These calculated values have been blurred a little, so none is exact.

The work of separation W_sep obtained with approximate r2SCAN+rVV10 for ScPt(110) with a tin(100) overlayer is 1.9 J m-2.
The value we adopt for the approximate r2SCAN+rVV10 work of separation W_sep of cesium(110) with a Cu3Au(110) overlayer is 1.95 J m-2.
For cubic gallium nitride (110) with an YbIn(110) overlayer (remark: this method failed a lab check: work of separation), approximate r2SCAN+rVV10 gives the work of separation W_sep as 2.35 J m-2.
The approximate r2SCAN+rVV10 prediction for the work of separation W_sep of gallium arsenide (110) with a silver oxide (110) overlayer is 1.80 J m-2.
